# Learned estimates of DFT results for known or invented materials (not calculations)

ML-r²SCAN+rVV10 with HSE06 band edges run on 1L GaTe/Ag(110) (remark: this method failed a lab check) finished: n-type SBH = 0.39 eV
ML-DD-r²SCANH with spin-orbit coupling run on Na2ZnSiSe2S2 (P2_1) finished: predicted VBM–CBM gap = 4.44 eV
ML-r2SCAN run on SrMg3Te4 (P3m1) finished: hole effective mass m_p* = 0.96 mₑ
ML-r²SCAN+U and HSE06 run on MgPbF6 (P-1) finished: static dielectric constant = 5.80
ML-r²SCAN+D4 run on InS2 (C2/m), (130)-oriented surface finished: E_surf = 0.32 J m⁻²
ML-r2SCAN run on Nb14VCu12Ag3Rh (R3m) finished: free-carrier plasma frequency = 2.80 eV
ML-r2SCAN run on amorphous SiO2/HfO2 with an oxide layer of 75% Nb and 25% P (remark: a learned potential made the glass; this method failed a lab check; the HfO2 is largely crystalline) finished: shift in threshold voltage = -0.325 V
ML-r2SCAN run on amorphous W78In22 (remark: a learned potential made the glass; the modulus is about 15% above a fully relaxed glass's) finished: Young modulus = 150 GPa
ML-r²SCAN+U run on Be11CrO12 (P4_2/mmc) finished: bulk modulus B = 220 GPa
ML-HSE06 on a learned potential's paths run on Ba3PbCl8 (I4/mmm), Pb diffusion via vacancies, ion charge: 1, path: the easiest finished: migration barrier = 1.85 eV
ML-r²SCAN+rVV10 with HSE06 band edges run on SnGeSiS6 (Fdd2), Al on Si's site (remark: further charges may be stable) finished: acceptor ionization energy (0/-) = 0.98 eV
an ML model of the study of a defect (r²SCAN, against HSE06's band edges, with one trapped carrier's self-interaction removed) run on Zn2TiO4 (Imma), interstitial Cu (remark: further charges may be stable) finished: energy of formation of the defect with the Fermi energy at the gap centre, in the growth limit that favours it = 1.40 eV
ML-r²SCAN with HSE06's shift run on amorphous 89.8TeO2·7Nb2O5·3.2SiO2 (remark: a learned potential made the glass; this method failed a lab check) finished: predicted Tauc band gap = 3.56 eV
ML-HSE06 run on LaIrInGa4 (P4/mmm) finished: predicted VBM–CBM gap = 0.00 eV
ML-r²SCAN+rVV10 run on Sr(001) on HfSiO4(101) (zircon structure) (remark: this method failed a lab check) finished: W_sep = 1.45 J m⁻²
ML-r2SCAN run on Sb2Te9As4 (I2_13) (remark: without LO-TO splitting) finished: highest Γ-point phonon frequency = 202 1/cm